Machine-learning estimates, not calculations

Calculations on a LaPb₃(100)/LaVO₄(001) junction with surrogate r²SCAN+rVV10 (remark: this method failed a lab check: work of separation) yield a work of separation W_sep of 1.2 J m⁻². With surrogate r²SCAN+rVV10, we obtain for a CoGe(100)/Cr₃C₂(001) junction a work of separation W_sep of 3.8 J m⁻². With surrogate r²SCAN+rVV10, we obtain for a TiAl₃(001)/Cr₅B₃(101) junction a work of separation W_sep of 5 J m⁻². With surrogate r²SCAN+rVV10, we obtain for P63/mmc AuSn(10-11) on I4/mmm Y2BiO2(103) a work of separation W_sep of 1.1 J m⁻².